Rough figures, taken from calculations and perturbed at random.

Using approximate r2SCAN+rVV10, we find that the work of separation for Ni(001) on top of monoclinic tungsten trioxide-structured WO3(010) (remark: this method failed a lab check: a work of adhesion's change between two substrates) is 0.8 J/m2.
The approximate hybrid DFT (HSE06) number for the (+1/-1) CTL above the VBM of the oxygen–phosphorus complex (O_i–P_C) in 4H-SiC (remark: P_C–O_i(+1) is lower with its parts further apart) is 1.92 eV.
The valence band offset of Lu2O3 with respect to Ca4P2O that approximate r2SCAN+rVV10 with HSE06 band edges assigns to Lu2O3(100) (Ia-3) grown on Ca4P2O(001) (I4/mmm) is -4.03 eV.
Applied to the vacancy–vacancy complex (VO–VO) in α-Al2O3 (R-3c, #167), approximate DFT (r2SCAN) gives the (+2/+1) CTL above the VBM as about 3.07 eV.
Within the approximate r2SCAN+rVV10 with HSE06 band edges approximation, the conduction band offset of VFeSb with respect to HfZrO4 for VFeSb(110) (F-43m) grown on HfZrO4(101) (P-1) [baddeleyite (-101)] takes the value about -0.17 eV.
We report the approximate r2SCAN+rVV10 with HSE06 band edges valence band offset of HfSSe with respect to PtSeTe for 1L-PtSeTe/1L-HfSSe (remark: unreliable, as it has next to no gap; this method failed a lab check: barrier for holes) as about -1.04 eV.
Method: approximate hybrid DFT (HSE06); property: interfacial segregation energy relative to bulk Al0.25Ga0.75N; structure: In in place of Al or Ga at the interface of Al0.25Ga0.75N on GaN(0001) (2.85×10¹⁴ per cm²); value: about 0.01 eV.
